Estimates, from a fitted model

For each compound: ML-estimated highest phonon frequency [cm⁻¹]; ML-estimated Debye characteristic temperature [K]; ML-estimated bulk modulus [GPa]
Ca4VGaO8: 790, 513, 111
Fe2.304Sc0.256Al0.26O4: 748, 591, 198
Ge2 Ni2 Zr1: 324, 350, 154
H2 Li3 N2 V1: 1912, 595, 47.9
Cl1 I1 Sn1: 219, 137, 21.5
K0.9Ba0.1B2SbO6: 1318, 441, 64
Sr2Fe0.29Ni0.71TeO6: 754, 405, 143
Hf0.4Te0.6C0.94: 1328, 227, 46.7
rhombohedral H1 S2 Tl1 (R-3m): 1819, 149, 21.3
Rb2SiCl6: 473, 168, 12.9
P1 V3: 448, 546, 204
orthorhombic CuCH2 (Fddd): 2921, 352, 28.6
orthorhombic ordered GaSb0.75P0.25 (Pmm2): 336, 298, 65
Hg3 La7 O21 V3: 848, 307, 95
Br1 Cl1 H4 O4: 3065, 208, 12.0
Y0.87Bi0.13F3: 528, 384, 87